Estimated by a model fitted to DFT

1. monoclinic ZrO2 [P21/c], Te_O substitutional defect and the Mg_Zr substitutional defect on neighbouring sites: ML-predicted HSE06 binding energy (positive if they attract) (between neutral defects) 3.36 eV
2. zinc-blende SiGe, complex of Mg occupying one Ge site and Sb substituting for Si at nearest-neighbour separation, an ordered alloy: ML-predicted HSE06 neutral complex dissociation energy 1.72 eV